Machine-learning estimates for known or invented materials:

| Crystal | Symmetry | Functional | Plasma frequency [eV] |
|---|---|---|---|
| Ti₄MnIr₃ | I4/mmm, no. 139 | ML-r²SCAN | 3.79 |